Estimates, from a fitted model

# ML-estimated hardness [GPa]; ML-estimated atomic volume [Å³]; ML-estimated enthalpy of formation [eV per atom]
NaAg<sub>3</sub>Ru<sub>2</sub>S<sub>6</sub>: 2.16 19.00 -0.42
Hf<sub>3</sub>B<sub>2</sub>: 15.7 14.68 -0.66
Fe<sub>0.17</sub>Co<sub>0.83</sub>B (Pnma): 14.8 7.98 -0.33
Cr2B4Mo (Immm): 19.7 8.62 -0.44
Tb15Se22: 2.89 24.7 -2.1
MnPtEr2: 3.36 21.5 -0.71
ZrFeHf: 5.5 18.63 -0.21
In<sub>0.04</sub>Tl<sub>3.96</sub>PbTe<sub>3</sub> (I4/mcm): 1.10 32.0 -0.31
PNb<sub>2</sub>O<sub>3</sub>: 12.3 12.43 -2.4
Ni<sub>0.95</sub>Co<sub>0.05</sub>C<sub>2</sub>: 17.8 8.88 0.28
Ru0.8Fe0.2: 3.77 13.35 0.04
TiSi4: 9.5 14.68 -0.36
Co<sub>3</sub>SmO: 7.0 13.15 -1.0
TiCa<sub>2</sub>Ge<sub>2</sub>O<sub>8</sub>: 6.1 12.81 -2.8
NdCu66: 2.96 12.17 -0.01
Al<sub>12</sub>Se (R-3m): 2.88 17.75 -0.16